Estimated by a model fitted to DFT

1. Cmcm TiSi2(001) on Cmcm VB(111): ML-estimated r²SCAN+rVV10 work of separation W_sep 3.63 J/m²
2. Pnma SrRuO3(010) on P4_2/mnm SnO2(100): ML-estimated r²SCAN+rVV10 (remark: this method failed a lab check: work of separation) work of separation W_sep 1.13 J/m²
3. Ag(001) in contact with lithiophosphate-structured Li3PO4(110): ML-estimated r²SCAN+rVV10 (remark: this method failed a lab check: a work of adhesion's change between two substrates) work of separation W_sep 0.45 J/m²
4. Pm-3m Ca3PN(100) on P6_3/mmc BaNiO3(11-20): ML-estimated r²SCAN+rVV10 work of separation W_sep 1.76 J/m²
5. I4_1/amd Mo2N(001) on Cmcm CaTi2O4(010): ML-estimated r²SCAN+rVV10 work of separation W_sep 2.3 J/m²
6. I4/mmm Pt2Si(112) on R-3m LiRhO2(10-14): ML-estimated r²SCAN+rVV10 (remark: this method failed a lab check: work of separation) work of separation W_sep 1.99 J/m²
7. Fddd TiGe2(001) on P6_3/mmc MnTe(10-12): ML-estimated r²SCAN+rVV10 (remark: this method failed a lab check: work of separation) work of separation W_sep 1.16 J/m²
8. P-6m2 MoP(0001) on I4/mmm SrGa4(101): ML-estimated r²SCAN+rVV10 work of separation W_sep 3.6 J/m²
9. P63/mmc Zr3Al3C5(0001) on Im-3m Li(111): ML-estimated r²SCAN+rVV10 work of separation W_sep 1.51 J/m²
10. Pm-3m TiRu(110) on P6_3/mmc MoTe2(0001): ML-estimated r²SCAN+rVV10 (remark: this method failed a lab check: work of separation) work of separation W_sep 1.71 J/m²
11. Pm-3m FeCo(110) on Cmce CoGe2(111): ML-estimated r²SCAN+rVV10 work of separation W_sep 3.43 J/m²
12. Li(110) on V-ended VB2(0001) (aluminium diboride structure): ML-estimated r²SCAN+rVV10 (remark: this method has passed no lab check, and failed one on pairs that react) work of separation W_sep 2.13 J/m²
13. Fm-3m Fe3Si(110) on Pnma Sb2Se3(101): ML-estimated r²SCAN+rVV10 (remark: this method failed a lab check: work of separation) work of separation W_sep 2.03 J/m²
14. Pm-3m RbCaF3(100) on Pnma BaBr2(100): ML-estimated r²SCAN+rVV10 work of separation W_sep 0.43 J/m²
15. Pnma InSbS3(001) on P3_121 GeO2(10-11): ML-estimated r²SCAN+rVV10 work of separation W_sep 0.41 J/m²
16. P-62m TaN(10-10) on P6_3/mmc Pt2B(0001): ML-estimated r²SCAN+rVV10 work of separation W_sep 4.07 J/m²
17. Pm-3m TiRe(111) on Pm-3m Cu3Au(110): ML-estimated r²SCAN+rVV10 work of separation W_sep 4.32 J/m²
18. P-6m2 NbN(10-10) on I4/mmm TiAl3(001): ML-estimated r²SCAN+rVV10 work of separation W_sep 3.14 J/m²
19. C2/m Nb2Se(100) on P6_3/mmc Co(0001): ML-estimated r²SCAN+rVV10 work of separation W_sep 2.92 J/m²
20. R-3 NaBiO3(0001) on P6_3/mmc AgCoO2(0001): ML-estimated r²SCAN+rVV10 work of separation W_sep 1.6 J/m²
21. P2_13 PdGa(100) on P-3m1 Ge2As2Te5(0001): ML-estimated r²SCAN+rVV10 (remark: this method failed a lab check: work of separation) work of separation W_sep 0.9 J/m²
22. P6_3/mmc Ti(10-11) on P4mm BaTiO3(100): ML-estimated r²SCAN+rVV10 (remark: this method failed a lab check: work of separation) work of separation W_sep 3.49 J/m²
23. I41/a CaMoO4(001) on P6/mmm Li3N(10-10): ML-estimated r²SCAN+rVV10 work of separation W_sep 0.79 J/m²
24. Im-3m V(110) on Fm-3m InTe(110): ML-estimated r²SCAN+rVV10 work of separation W_sep 2.36 J/m²